Estimates from a network trained on simulations for known or invented materials (not first-principles results)

When S vacancy in La2Ag2O2TeS [P4mm] is calculated with ML-r2SCAN with HSE06 band edges (remark: further charges may be stable), the (+/0) donor level below the conduction band is 1.7 eV. We ran ML-r2SCAN+rVV10 with HSE06 band edges on the point defect $\mathrm{La_{Hg}}$ in ordered Mg$_{0.5}$Hg$_{0.5}$Te [P-4m2] (remark: further charges may be stable) and found that its (+/0) donor level below the conduction band is 0.0 eV. We ran ML-r2SCAN with HSE06 band edges on the point defect $\mathrm{N_{S}}$ in In$_{2}$GeS$_{4}$ [Pnma] (remark: further charges may be stable) and found that its (+/0) donor level below the conduction band is 1.0 eV. We ran ML-DFT-HSE06 on the point defect $\mathrm{Ag_{La}}$ in LaB$_{3}$O$_{6}$ (lanthanum metaborate) [Ibam] (remark: further charges may be stable) and found that its (+/0) donor level below the conduction band is 6.4 eV. We ran ML-DFT-HSE06 on interstitial C in H15C17SN9 [P21/m] (remark: further charges may be stable) and found that its (+/0) donor level below the conduction band is 2.3 eV. When the point defect $\mathrm{Nd_{Ga}}$ in Ga$_{2}$Si$_{2}$O$_{7}$ [C2/c] is calculated with ML-DFT-HSE06 (remark: further charges may be stable; 4f levels left out), the (+/0) donor level below the conduction band is 4.7 eV. When the point defect $\mathrm{Cl_{Te}}$ in antifluorite dipotassium telluride is calculated with ML-r2SCAN+rVV10 with HSE06 band edges (remark: further charges may be stable), the (+/0) donor level below the conduction band is 0.3 eV. We ran ML-r2SCAN+rVV10 with HSE06 band edges on Sb on Sn's site in MgLa2SnAs4 [I-42m] (remark: further charges may be stable) and found that its (+/0) donor level below the conduction band is 0.1 eV. We ran ML-r2SCAN+rVV10 with HSE06 band edges on Te on Sb's site in InSb [F-43m] (remark: further charges may be stable) and found that its (+/0) donor level below the conduction band is 0.0 eV. When the point defect $\mathrm{F_{O}}$ in ordered Mg$_{0.75}$Zn$_{0.25}$O [P-43m] is calculated with ML-r2SCAN with HSE06 band edges (remark: further charges may be stable), the (+/0) donor level below the conduction band is 0.2 eV. When Ru on Ge's site in GeSeO [P21/c] is calculated with ML-DFT-HSE06 (remark: further charges may be stable), the (+/0) donor level below the conduction band is 2.1 eV. We ran ML-DFT-HSE06 on the point defect $\mathrm{Sb_{Ge}}$ in CdIn$_{2}$GeAs$_{4}$ [I-42m] (remark: further charges may be stable) and found that its (+/0) donor level below the conduction band is 0.0 eV. When the point defect $\mathrm{S_{i}}$ in ordered ZnS$_{0.25}$Se$_{0.75}$ [P-43m] is calculated with ML-DFT-HSE06 (remark: further charges may be stable), the (+/0) donor level below the conduction band is 2.2 eV. We ran ML-r2SCAN with HSE06 band edges on the point defect $\mathrm{Al_{Be}}$ in LiBeN [P2$_{1}$/c] (remark: further charges may be stable) and found that its (+/0) donor level below the conduction band is 1.0 eV. When the point defect $\mathrm{Al_{Mn}}$ in Mn$_{3}$ZnSe$_{4}$ [P-43m] is calculated with ML-r2SCAN+rVV10 with HSE06 band edges (remark: further charges may be stable), the (+/0) donor level below the conduction band is 0.2 eV. When the point defect $\mathrm{Si_{Zn}}$ in ordered ZnTe$_{0.5}$Se$_{0.5}$ [P3m1] is calculated with ML-r2SCAN+rVV10 with HSE06 band edges (remark: further charges may be stable), the (+/0) donor level below the conduction band is 0.3 eV. We ran ML-r2SCAN with HSE06 band edges on O on P's site in Sr3Al2P4 [C2/c] (remark: further charges may be stable) and found that its (+/0) donor level below the conduction band is 0.2 eV. When the point defect $\mathrm{Sn_{In}}$ in ordered In$_{0.75}$Al$_{0.25}$Sb [P-43m] is calculated with ML-DFT-HSE06 (remark: further charges may be stable), the (+/0) donor level below the conduction band is 0.0 eV. We ran ML-DD-RSH-CAM on O on Te's site in Al2Te2S [P61] (remark: further charges may be stable) and found that its (+/0) donor level below the conduction band is 2.7 eV. We ran ML-r2SCAN+rVV10 with HSE06 band edges on the point defect $\mathrm{Sn_{In}}$ in LiZnInS$_{3}$ [P222$_{1}$] (remark: further charges may be stable) and found that its (+/0) donor level below the conduction band is 0.8 eV. We ran ML-r2SCAN+rVV10 with HSE06 band edges on the point defect $\mathrm{La_{Ra}}$ in BaRaTe$_{2}$ [Pnc2] (remark: further charges may be stable) and found that its (+/0) donor level below the conduction band is 0.0 eV. When Br vacancy in Rb2PoBr6 [I4/m] is calculated with ML-DFT-HSE06 (remark: further charges may be stable), the (+/0) donor level below the conduction band is 1.3 eV. We ran ML-r2SCAN with HSE06 band edges on the point defect $\mathrm{As_{N}}$ in chalcopyrite Ga$_{0.5}$Al$_{0.5}$N (remark: further charges may be stable) and found that its (+/0) donor level below the conduction band is 3.3 eV. We ran ML-r2SCAN with HSE06 band edges on P on Si's site in Tb3CuSiSe7 [P63] (remark: further charges may be stable; 4f levels left out) and found that its (+/0) donor level below the conduction band is 0.6 eV. We ran ML-r2SCAN+rVV10 with HSE06 band edges on Cl on Se's site in In6Se7 [P21/m] (remark: further charges may be stable) and found that its (+/0) donor level below the conduction band is 0.0 eV. When the point defect $\mathrm{Ga_{Ba}}$ in BaGa$_{2}$O$_{4}$ (barium gallate) [P4$_{1}$22] is calculated with ML-r2SCAN with HSE06 band edges (remark: further charges may be stable), the (+/0) donor level below the conduction band is 1.7 eV. We ran ML-DFT-HSE06 on the point defect $\mathrm{B_{i}}$ in Zn$_{4}$B$_{6}$O$_{13}$ [I-43m] (remark: further charges may be stable) and found that its (+/0) donor level below the conduction band is 1.1 eV. When Sb on Sn's site in Ta2RuPtSn2 [I-42d] is calculated with ML-r2SCAN with HSE06 band edges (remark: further charges may be stable), the (+/0) donor level below the conduction band is 0.0 eV. We ran ML-DD-RSH-CAM on the point defect $\mathrm{F_{i}}$ in TlF$_{3}$ (thallic fluoride) [R-3c] (remark: further charges may be stable) and found that its (+/0) donor level below the conduction band is 3.2 eV. When Cl on Se's site in BiAl2Se4 [P4/nnc] is calculated with ML-r2SCAN+rVV10 with HSE06 band edges (remark: further charges may be stable), the (+/0) donor level below the conduction band is 0.8 eV. When the point defect $\mathrm{N_{S}}$ in Cu$_{2}$WS$_{4}$ (copper tungsten sulfide) [I-42m] is calculated with ML-DD-RSH-CAM (remark: further charges may be stable), the (+/0) donor level below the conduction band is 2.5 eV. When F on O's site in Ba2MgSi2O7 [C2/c] is calculated with ML-DD-RSH-CAM (remark: further charges may be stable), the (+/0) donor level below the conduction band is 1.8 eV.